Estimates for ideal, clean interfaces

Pm-3m YPd3(100) on Cmc21 Bi2GeO5(110) / estimated r2SCAN+rVV10 (remark: this method failed a lab check: work of separation) / W_sep 2.26 J m⁻²
I4/mmm ZrH2(101) on P42/nmc Nb4O5(201) / estimated r2SCAN+rVV10 / W_sep 2.55 J m⁻²
Mg3Sb2 (0001)/PbI2 (0001) / estimated r2SCAN+rVV10 / W_sep 0.28 J m⁻²
Pnma BiCuS2(001) on Pmmm KAuO2(010) / estimated r2SCAN+rVV10 / W_sep 0.3 J m⁻²
P63mc AlN(10-10) on I4/mcm SrS2(100) / estimated r2SCAN+rVV10 / W_sep 0.94 J m⁻²
Rb3AuO (110)/AgSbF6 (110) / estimated r2SCAN+rVV10 / W_sep 1.08 J m⁻²
Tc (0001)/LiBr (110) / estimated r2SCAN+rVV10 (remark: this method failed a lab check: work of separation) / W_sep 0.74 J m⁻²
MnPt (001)/ThNi2 (10-11) / estimated r2SCAN+rVV10 / W_sep 3.54 J m⁻²
P4/nmm Ta2Se(001) on R-3m Y2C(10-14) / estimated r2SCAN+rVV10 / W_sep 1.26 J m⁻²
ZrRu (111)/LaOS (111) / estimated r2SCAN+rVV10 (remark: this method failed a lab check: work of separation) / W_sep 2.76 J m⁻²
NdCd (110)/ThSe (100) / estimated r2SCAN+rVV10 / W_sep 1.32 J m⁻²
Pt2Ge3 (100)/MgSiN2 (100) / estimated r2SCAN+rVV10 (remark: this method failed a lab check: work of separation) / W_sep 1.92 J m⁻²
Pm-3m ZrRu(110) on P63/mmc V2GaC(0001) / estimated r2SCAN+rVV10 / W_sep 4.54 J m⁻²
Fm-3m Fe3Si(100) on Pm-3n V3Sb(100) / estimated r2SCAN+rVV10 / W_sep 4.44 J m⁻²
P4/nmm Bi2OS2(001) on F-43m SiC(110) / estimated r2SCAN+rVV10 / W_sep 1.32 J m⁻²
Hf5Te4 (110)/Rh (100) / estimated r2SCAN+rVV10 / W_sep 2.92 J m⁻²
MnP-type PtSi (210) covered by NiAl (110) / estimated r2SCAN+rVV10 (remark: this method has passed no lab check, and failed one on pairs that react) / W_sep 2.5 J m⁻²
Te2SO7 (010)/HgI2 (001) / estimated r2SCAN+rVV10 / W_sep 0.1 J m⁻²
I4/mmm ZrH2(101) on Pmmn TaNi3(100) / estimated r2SCAN+rVV10 / W_sep 3.24 J m⁻²
Sb2Te (0001)/CuAl2 (211) / estimated r2SCAN+rVV10 / W_sep 0.9 J m⁻²
CaAg (001)/InF3 (01-12) / estimated r2SCAN+rVV10 (remark: this method failed a lab check: work of separation) / W_sep 2.63 J m⁻²
NiSb2 (010)/LiH (100) / estimated r2SCAN+rVV10 (remark: this method failed a lab check: work of separation) / W_sep 0.39 J m⁻²
P4/mmm FePt(101) on Pm-3m TmTl(111) / estimated r2SCAN+rVV10 / W_sep 3.06 J m⁻²
KErTe2 (0001)/RbLuS2 (10-14) / estimated r2SCAN+rVV10 / W_sep 0.42 J m⁻²